In place of calculations or measurements, all entries below give a machine-learned model's estimate of what the named method would yield. Some random noise has been added.

Estimated relaxed adhesion energy (work per area to split the interface, minimized over which surface keeps the impurity) for Cu3Au(111) on C49-structured TiSi2(111) with boron at 2/3 monolayer coverage where the two meet (remark: not checked against measurements) (ML-estimated r2SCAN meta-GGA): 1.8 J m⁻².
According to ML-estimated r2SCAN+rVV10, the work of separation (relaxed, with the impurity staying on whichever surface gives the lower energy) for Mo(110) in contact with NbB(010) across an interface containing 3.6 atoms/nm² of fluorine (remark: this method has passed no lab check, and failed one on pairs that react) equals 3.5 J m⁻².
According to ML-estimated r2SCAN+rVV10, the interfacial work of separation for a film of Mo(110) on Sc2O3(110) with 8.8 atoms/nm² of fluorine at the interface (remark: this method failed a lab check: a work of adhesion's change between two substrates) equals about 1.4 J m⁻².
For the separation energy per unit area (after relaxation, impurity kept on the side that minimizes the energy) for BaF2(111) coated with Ni(111), with 3.0 silicon atoms per square nanometre at the boundary (remark: not checked against measurements), the ML-estimated r2SCAN meta-GGA value is about 0.43 J m⁻².
As for NiAl(110) in contact with MgF2(110) across an interface containing 1/4 ML of hydrogen (remark: this method failed a lab check: a work of adhesion's change between two substrates), the work of separation (relaxed, with the impurity staying on whichever surface gives the lower energy) with ML-estimated r2SCAN+rVV10 comes out at 0.3 J m⁻².
Entry for the V(110)/V-terminated V2AlC(0001) stack with a sheet density of 1.2e15 chlorine atoms per cm² between the layers (remark: not checked against measurements): ML-estimated r2SCAN meta-GGA work of adhesion (energy per area to part the interface into relaxed surfaces, leaving the impurity where the energy is lower) = 1.43 J m⁻².
As for the Os(0001)-on-ε-TaN-structured TaN(10-11) interface carrying nitrogen at 0.53 monolayer coverage (remark: not checked against measurements), the film-substrate work of separation (including relaxation, with the impurity remaining on the surface where it is more stable) with ML-estimated r2SCAN meta-GGA comes out at 2.1 J m⁻².
The interfacial work of separation (both surfaces relaxed, impurity retained by the one that binds it more strongly) for a layer of Os(0001) on a substrate of β-gallia-structured Ga2O3(100) with 1.4e15 atoms/cm² of silicon sandwiched between them (remark: not checked against measurements), according to ML-estimated r2SCAN meta-GGA, is about 0.10 J m⁻².
